Machine-learning estimates, not calculations

compound, theory, remark, interfacial work of separation [J m⁻²]
C2/m Nb6C5(11-1) on Fm-3m Ca(111), estimated r2SCAN+rVV10, -, 2.4
monoclinic Ni3Sn4(100) on top of cubic CoGa(110), estimated r2SCAN+rVV10, -, 2.7
P-3m1 Sc2C(0001) on I41/amd ZrSiO4(100), estimated r2SCAN+rVV10, this method failed a lab check: work of separation, 2.1
C2/m NbSb2(20-1) on Fm-3m Pt(111), estimated r2SCAN+rVV10, -, 2.9
P6/mmm SrAg5(11-21) on P2/c GdTaO4(001), estimated r2SCAN+rVV10, this method failed a lab check: work of separation, 1.1
tetragonal TaP(103) on top of monoclinic Nb2O5(111), estimated r2SCAN+rVV10, this method failed a lab check: work of separation, 1.2
cubic SnTe(110) on top of tetragonal CuAlS2(110), estimated r2SCAN+rVV10, -, 0.4
trigonal BaMg2P2(0001) on top of fluorite CaF2(110), estimated r2SCAN+rVV10, -, 1.1
tetragonal CuAlS2(110) on top of cubic CuI(110), estimated r2SCAN+rVV10, -, 0.2
TaC(001) covered by La(001), estimated r2SCAN+rVV10, "this method has passed no lab check, and failed one on pairs that react", 2.3
PbF2(110) covered by Ti(0001), estimated r2SCAN+rVV10, this method failed a lab check: a work of adhesion's change between two substrates, 2.8
B2 HoRh(110) on top of tetragonal CuBSe2(110), estimated r2SCAN+rVV10, this method failed a lab check: work of separation, 1.7